Surrogate-model predictions

cubic BN in F$\bar{4}$3m, nearest-neighbor La$_{\mathrm{B}}$–Al$_{\mathrm{B}}$ pair by ML-HSE06 -> E$_b$ (Al$_{\mathrm{B}}^{×}$ + La$_{\mathrm{B}}^{•}$ ⇌ (Al$_{\mathrm{B}}$-La$_{\mathrm{B}}$)$^{•}$, energy cost of separating the pair) 0.24 eV
α-quartz SiO$_2$, nearest-neighbor Be$_{\mathrm{i}}$–Ba$_{\mathrm{Si}}$ pair by ML-predicted HSE06 -> E$_b$ (Fermi energy at the conduction band edge, energy cost of separating the pair) 1.18 eV
monoclinic HfO2 in P21/c, interstitial H next to interstitial vanadium (V, which isn't a vacancy) by ML-estimated HSE06 -> E$_b$ (Fermi level at the host's own trapped hole's level, energy cost of separating the pair) -0.48 eV
monoclinic ZrO$_2$ in P2$_1$/c, nearest-neighbor N$_{\mathrm{O}}$–Mo$_{\mathrm{Zr}}$ pair by surrogate HSE06 -> E$_b$ (Mo$_{\mathrm{Zr}}^{••}$ + N$_{\mathrm{O}}^{••}$ ⇌ (Mo$_{\mathrm{Zr}}$-N$_{\mathrm{O}}$)$^{••••}$, energy cost of separating the pair) -0.56 eV
corundum (Al$_2$O$_3$), nearest-neighbor Mn$_{\mathrm{Al}}$–Be$_{\mathrm{Al}}$ pair by ML-HSE06 -> E$_b$ (neutral defects, energy cost of separating the pair) 1.82 eV
Si-I, nearest-neighbor Ga$_{\mathrm{Si}}$–B$_{\mathrm{Si}}$ pair by ML-HSE06 -> E$_b$ (B$_{\mathrm{Si}}$′ + Ga$_{\mathrm{Si}}$′ + h⁺ ⇌ (B$_{\mathrm{Si}}$-Ga$_{\mathrm{Si}}$)′, energy cost of separating the pair) -0.02 eV
diamond-cubic Ge, nearest-neighbor Zn$_{\mathrm{Ge}}$–Cl$_{\mathrm{Ge}}$ pair by ML-estimated HSE06 -> E$_b$ (neutral defects, energy cost of separating the pair) 2.79 eV
wurtzite ZnO in P63mc, As on O's site next to interstitial Zn by ML-predicted HSE06 -> E$_b$ (As$_{\mathrm{O}}^{×}$ + Zn$_{\mathrm{i}}^{••}$ ⇌ (As$_{\mathrm{O}}$-Zn$_{\mathrm{i}}$)$^{••}$, energy cost of separating the pair) 0.71 eV
rhombohedral AlLaO$_3$ in R$\bar{3}$c, nearest-neighbor Sn$_{\mathrm{La}}$–Mg$_{\mathrm{Al}}$ pair by ML-estimated HSE06 -> E$_b$ (Mg$_{\mathrm{Al}}$′ + Sn$_{\mathrm{La}}^{•}$ ⇌ (Mg$_{\mathrm{Al}}$-Sn$_{\mathrm{La}}$)$^{×}$, energy cost of separating the pair) 0.43 eV
4H-SiC, complex of Si-site vanadium and Si-site vanadium by surrogate HSE06 -> E$_b$ (neutral defects, energy cost of separating the pair) 0.48 eV
CaF2 in Fm-3m, P on F's site next to Zr on Ca's site by surrogate HSE06 -> E$_b$ (P$_{\mathrm{F}}^{••••}$ + Zr$_{\mathrm{Ca}}^{••}$ ⇌ (P$_{\mathrm{F}}$-Zr$_{\mathrm{Ca}}$)$^{••••••}$, energy cost of separating the pair) -1.49 eV
periclase (MgO), nearest-neighbor F$_{\mathrm{i}}$–Cd$_{\mathrm{Mg}}$ pair by surrogate HSE06 -> E$_b$ (Cd$_{\mathrm{Mg}}^{×}$ + F$_{\mathrm{i}}^{×}$ ⇌ (Cd$_{\mathrm{Mg}}$-F$_{\mathrm{i}}$)$^{×}$, energy cost of separating the pair) 0.47 eV
monoclinic ordered Hf$_{0.5}$Zr$_{0.5}$O$_2$ in Pc, nearest-neighbor Re$_{\mathrm{Zr}}$–La$_{\mathrm{Zr}}$ pair, an ordered alloy by ML-predicted HSE06 -> E$_b$ (La$_{\mathrm{Zr}}$′ + Re$_{\mathrm{Zr}}^{×}$ ⇌ (La$_{\mathrm{Zr}}$-Re$_{\mathrm{Zr}}$)′, energy cost of separating the pair) 0.15 eV
zinc-blende GaAs in F$\bar{4}$3m, nearest-neighbor Zr$_{\mathrm{Ga}}$–N$_{\mathrm{As}}$ pair by estimated HSE06 -> E$_b$ (N$_{\mathrm{As}}^{×}$ + Zr$_{\mathrm{Ga}}^{•}$ ⇌ (N$_{\mathrm{As}}$-Zr$_{\mathrm{Ga}}$)$^{•}$, energy cost of separating the pair) 0.27 eV
rutile SnO$_2$, nearest-neighbor Ni$_{\mathrm{i}}$–v$_{\mathrm{O}}$ pair by ML-HSE06 -> E$_b$ (v$_{\mathrm{O}}^{••}$ + Ni$_{\mathrm{i}}^{•}$ ⇌ (v$_{\mathrm{O}}$-Ni$_{\mathrm{i}}$)$^{•••}$, energy cost of separating the pair) -0.52 eV
wurtzite GaN in P63mc, Li on Ga's site next to W on Ga's site by surrogate HSE06 -> E$_b$ (Li$_{\mathrm{Ga}}$′′ + W$_{\mathrm{Ga}}^{•••}$ ⇌ (Li$_{\mathrm{Ga}}$-W$_{\mathrm{Ga}}$)$^{•}$, energy cost of separating the pair) 2.99 eV
ZrSiO4 in I41/amd, Mn on Zr's site next to Sc on Si's site by estimated HSE06 -> E$_b$ (Mn$_{\mathrm{Zr}}^{•}$ + Sc$_{\mathrm{Si}}$′ ⇌ (Mn$_{\mathrm{Zr}}$-Sc$_{\mathrm{Si}}$)$^{×}$, energy cost of separating the pair) 0.81 eV
beta-Ga$_2$O$_3$ in C2/m, nearest-neighbor N$_{\mathrm{i}}$–Hf$_{\mathrm{Ga}}$ pair by estimated HSE06 -> E$_b$ (Hf$_{\mathrm{Ga}}^{•}$ + N$_{\mathrm{i}}$′ ⇌ (Hf$_{\mathrm{Ga}}$-N$_{\mathrm{i}}$)$^{×}$, energy cost of separating the pair) 1.04 eV
β-Si3N4 in P63/m, Al on Si's site next to Zr on Si's site by ML-predicted HSE06 -> E$_b$ (Al$_{\mathrm{Si}}$′ + Zr$_{\mathrm{Si}}^{×}$ ⇌ (Al$_{\mathrm{Si}}$-Zr$_{\mathrm{Si}}$)′, energy cost of separating the pair) -0.03 eV
monoclinic ZnGaInO$_4$ in P2/m, nearest-neighbor Be$_{\mathrm{Ga}}$–Al$_{\mathrm{Ga}}$ pair, an ordered alloy by ML-HSE06 -> E$_b$ (Fermi energy at the conduction band edge, energy cost of separating the pair) 0.02 eV
cubic Y$_2$O$_3$ in Ia$\bar{3}$, nearest-neighbor Na$_{\mathrm{Y}}$–Mo$_{\mathrm{Y}}$ pair by ML-estimated HSE06 -> E$_b$ (Mo$_{\mathrm{Y}}^{×}$ + Na$_{\mathrm{Y}}$′′ ⇌ (Mo$_{\mathrm{Y}}$-Na$_{\mathrm{Y}}$)′′, energy cost of separating the pair) 0.14 eV
2H-MoS$_2$ in P6$_3$/mmc, nearest-neighbor Ti$_{\mathrm{Mo}}$–Ta$_{\mathrm{Mo}}$ pair by estimated HSE06 -> E$_b$ (Ta$_{\mathrm{Mo}}$′ + Ti$_{\mathrm{Mo}}^{×}$ ⇌ (Ta$_{\mathrm{Mo}}$-Ti$_{\mathrm{Mo}}$)′, energy cost of separating the pair) -0.04 eV
2H-WS2 in P63/mmc, vacancy of W next to interstitial vanadium (V, which isn't a vacancy) by estimated HSE06 -> E$_b$ (Fermi energy at mid-gap, energy cost of separating the pair) 3.42 eV
zinc-blende InP in F$\bar{4}$3m, nearest-neighbor Nb$_{\mathrm{In}}$–As$_{\mathrm{In}}$ pair by ML-estimated HSE06 -> E$_b$ (As$_{\mathrm{In}}^{×}$ + Nb$_{\mathrm{In}}^{•}$ ⇌ (As$_{\mathrm{In}}$-Nb$_{\mathrm{In}}$)$^{•}$, energy cost of separating the pair) 0.36 eV
A-type La$_2$O$_3$, nearest-neighbor Mo$_{\mathrm{La}}$–F$_{\mathrm{O}}$ pair by surrogate HSE06 -> E$_b$ (F$_{\mathrm{O}}^{•}$ + Mo$_{\mathrm{La}}^{•••}$ ⇌ (F$_{\mathrm{O}}$-Mo$_{\mathrm{La}}$)$^{••••}$, energy cost of separating the pair) -0.09 eV
bixbyite In$_2$O$_3$, nearest-neighbor Ga$_{\mathrm{In}}$–Be$_{\mathrm{In}}$ pair by ML-estimated HSE06 -> E$_b$ (neutral defects, energy cost of separating the pair) 0.12 eV
diamond (C), nearest-neighbor F$_{\mathrm{i}}$–Mg$_{\mathrm{C}}$ pair by ML-estimated HSE06 -> E$_b$ (Mg$_{\mathrm{C}}^{•}$ + F$_{\mathrm{i}}$′ + h⁺ ⇌ (Mg$_{\mathrm{C}}$-F$_{\mathrm{i}}$)$^{•}$, energy cost of separating the pair) 3.48 eV
alpha-quartz GeO$_2$ in P3$_1$21, nearest-neighbor v$_{\mathrm{Ge}}$–Zr$_{\mathrm{Ge}}$ pair by estimated HSE06 -> E$_b$ (Fermi energy at the conduction band edge, energy cost of separating the pair) 1.05 eV
2H-WSe2 in P63/mmc, Ga on W's site next to N on Se's site by surrogate HSE06 -> E$_b$ (Ga$_{\mathrm{W}}$′ + N$_{\mathrm{Se}}$′ ⇌ (Ga$_{\mathrm{W}}$-N$_{\mathrm{Se}}$)′′, energy cost of separating the pair) -0.24 eV
hafnon (HfSiO$_4$), nearest-neighbor Ge$_{\mathrm{Hf}}$–B$_{\mathrm{Si}}$ pair by estimated HSE06 -> E$_b$ (neutral defects, energy cost of separating the pair) 0.37 eV
wurtzite BeO, nearest-neighbor O$_{\mathrm{Be}}$–C$_{\mathrm{O}}$ pair by ML-HSE06 -> E$_b$ (C$_{\mathrm{O}}^{•}$ + O$_{\mathrm{Be}}^{•}$ ⇌ (C$_{\mathrm{O}}$-O$_{\mathrm{Be}}$)$^{••}$, energy cost of separating the pair) 5.12 eV